Crystal; Space group; Method; Result
Li2Hf12O25; P1; ML-HSE06 hybrid DFT; ion-clamped dielectric constant 3.96
ordered Zn0.75Cd0.25S; R3m; ML-B3LYP; ion-clamped dielectric constant 5.12
BaAg2P4; P-4; ML-r2SCAN meta-GGA; ion-clamped dielectric constant 11.8
Na2LiTaNb2O6; P-6m2; ML-r2SCAN meta-GGA; clamped-ion permittivity ε_∞ computed with the r2SCAN functional 7.33
LiNiO2 (lithium nickel oxide); C2/m; ML-r2SCAN+U and HSE06; ion-clamped dielectric constant 5.28
(C2H6OS)(CHBr3); Cc; ML-r2SCAN and r2SCAN+rVV10; ion-clamped dielectric constant 3.03
La2MnO5; I4/m; ML-r2SCAN and PBEsol+U; ion-clamped dielectric constant 6.19
BaBrF; P4/nmm; ML-r2SCAN and r2SCAN+rVV10; ion-clamped dielectric constant 3.08
K2ZnGeS4; I4/mcm; ML-r2SCAN and r2SCAN+rVV10; ion-clamped dielectric constant 4.24
Sr10Ca2Pr6OsO24; R-3; ML-r2SCAN meta-GGA; ion-clamped dielectric constant 4.08
ErNi2ScO5 (erbium nickel scandium oxide); Pbam; ML-HSE06 hybrid DFT; ion-clamped dielectric constant 4.49
Ba2LuCu3O6 (barium lutetium copper oxide); P-3m1; ML-r2SCAN meta-GGA; clamped-ion permittivity ε_∞ computed with the r2SCAN functional 4.70
NiCo3F12 (nickel cobalt fluoride); C2/c; ML-r2SCAN+U and HSE06; ion-clamped dielectric constant 3.09
Cs2Er2WO4(SbO4)2; P2_12_12_1; ML-PBE0; ion-clamped dielectric constant 2.95
Ba2LuTaO6; Fm-3m; ML-PBE0; ion-clamped dielectric constant 4.05
K2NaPaSe4 (potassium sodium protactinium selenide); P2/m; ML-r2SCAN meta-GGA; clamped-ion permittivity ε_∞ computed with the r2SCAN functional 4.93